Approximate values from a learned model for possibly hypothetical materials (not first-principles results).

ML-r2SCAN+rVV10 gives a-Hf-La-Al-O (cation ratio Hf:La:Al = 51:26:23) (remark: a learned potential made the glass) a density ρ of 7.36 g/cm3.

ML-r2SCAN+rVV10 predicts that amorphous B63Si25Mo12 oxide (remark: a learned potential made the glass) has a density ρ of 2.42 g/cm3.

ML-r2SCAN+rVV10 gives amorphous indium-germanium-antimony (14 at.% In, 57 at.% Ge and 29 at.% Sb) (remark: a learned potential made the glass) a density ρ of 5.88 g/cm3.

ML-r2SCAN+rVV10 predicts that a-Al33.1Zr6.5Si3.9O28.2N28.2 (remark: a learned potential made the glass) has a density ρ of 3.57 g/cm3.